These calculated values have been blurred a little, so none is exact

| Compound | Space group | Case | Theory | Remark | Result |
|---|---|---|---|---|---|
| cubic BN | - | pair made of a Mg atom occupying a B lattice site and an O atom occupying a N lattice site | approximate HSE06 | at or just beyond a band edge in HSE06 | charge-state transition level (0/−2) referenced to the VBM 5.77 eV |
| hexagonal La2O3 | P-3m1 | pair made of a N atom occupying an O lattice site and a N atom occupying an O lattice site | approximate HSE06 | a level of N_O–N_O may be missing | charge-state transition level (+2/−2) referenced to the VBM 3.17 eV |